Surrogate-model predictions

Task: estimate the ML-HSE06 result for the 1NN complex of a single Li interstitial with substitutional Ag on the Hf site in monoclinic HfO2.
Answer: binding energy (positive if they attract) (Fermi level at the conduction band's bottom) 1.07 eV